rhombohedral Ca3Ga2O6 [R3c], V_O (q = 0), O-rich by ML-r2SCAN → formation energy 4.3 eV
cubic GaAl3As4 [P-43m], V_Al (q = 0), Al-rich by ML-r2SCAN → formation energy 4.6 eV
monoclinic K2Zn2O3 [P2_1/c], V_O (q = 0), O-rich by ML-r2SCAN → formation energy 4.3 eV
Nb3O2 [Immm], neutral O vacancy, O-rich by ML-r2SCAN → formation energy 4.9 eV